Machine-learning estimates for known or invented materials:

At the ML-r²SCAN with HSE06 band edges level, the Br_O defect in BaMg(CO₃)₂ [R3̄c, No. 167] (remark: further charges may be stable) shows a trap level Et − Ev (+/0) of 3.57 eV.